Surrogate-model predictions

| crystal | symmetry | case | method | result |
|---|---|---|---|---|
| 4H-silicon carbide | P63mc | complex of a F-on-C substitution and an In-on-Si substitution | estimated HSE06 | pairing energy ((F_C-In_Si) (q = +2) from F_C (q = +3) + In_Si (q = -1), positive = bound) 2.62 eV |
| silicon | - | complex of a substitutional Sb impurity and an interstitial Cu atom | estimated HSE06 | pairing energy ((Sb_Si-Cu_i) (q = +1) from Sb_Si (q = +1) + Cu_i (q = 0), positive = bound) 0 eV |